These calculated values have been blurred a little, so none is exact

According to approximate HSE06, the C_Si-Mg_Si pair in alpha-quartz SiO2 in P3221 (remark: C_Si–Mg_Si(+2) can rearrange into a lower defect; the host may rearrange around C_Si–Mg_Si(+2); C_Si–Mg_Si can rearrange into a lower defect; the host may rearrange around Mg_Si(+1); a lower state of Mg_Si(+1) may be missing) has a pair binding energy for a Fermi level at the valence band's top of 1.33 eV.